{"compound": "(100)-oriented C2GaHf5 surface", "space_group": "Immm, no. 71", "method": "ML-r2SCAN", "work function φ [eV]": 3.8}
{"compound": "AlP/Al0.4375Ga0.5625As heterojunction on a (110) GaAs substrate", "method": "ML-HSE06+SOC", "remark": "this method failed a lab check", "conduction band step from AlP to Al0.4375Ga0.5625As [eV]": 0.6}
{"compound": "BaO2Zn", "space_group": "P3_121, no. 152", "method": "ML-r2SCANh", "remark": "without LO-TO splitting", "highest phonon wavenumber at q = 0 (without LO–TO splitting) [cm^-1]": 642}
{"compound": "RuAl(110)/In2O3(0001) (corundum structure)", "method": "ML-r2SCAN+rVV10 with HSE06 band edges", "Schottky barrier height for electrons [eV]": -0.5}